Estimates from a network trained on simulations (not first-principles results)

Calculations on rhombohedral Ce2(C3Sc2O6)3·6H2O (space group R32) with ML-r2SCAN+rVV10 yield a shear modulus of 27 GPa.

Calculations on orthorhombic Cu2Si2O5 (space group Ccc2) with ML-r2SCAN+U+rVV10 yield a shear modulus of 23 GPa.

With ML-r²SCAN, we obtain for rhombohedral La7V2RhF (space group R-3) a shear modulus of 14 GPa.

With ML-r2SCAN+U, we obtain for tetragonal Li3Al3VCuO8 (space group I41/a) a shear modulus of 84 GPa.

Calculations on Ba3YTaO7 (space group P-1) with ML-r2SCAN+U yield a shear modulus of 61 GPa.

Calculations on monoclinic Ca16SnW15O48 (space group C2/m) with ML-r2SCAN+U yield a shear modulus of 77 GPa.

Calculations on rhombohedral HfTi2Nb3SiO11 (space group R-3) with ML-r2SCAN+U+rVV10 yield a shear modulus of 81 GPa.

With ML-r²SCAN, we obtain for monoclinic Ir3Si5 (space group P21/c) a shear modulus of 112 GPa.